Values estimated by a neural network (not simulated directly)

When a Mg(Bi) center in Bi₂KSbO₆ in R3 (optimal growth conditions for forming the defect) is calculated with ML-r2SCAN with HSE06 band edges (remark: further charges may be stable), the formation energy ΔEf with the Fermi level at the center of the bandgap is 0.63 eV.
We ran ML-r2SCAN with HSE06 band edges on a Sc(Si) center in MgSr₂BaSi₂O₈ in P-3m1 (optimal growth conditions for forming the defect) (remark: further charges may be stable) and found that its formation energy ΔEf with the Fermi level at the center of the bandgap is 0.71 eV.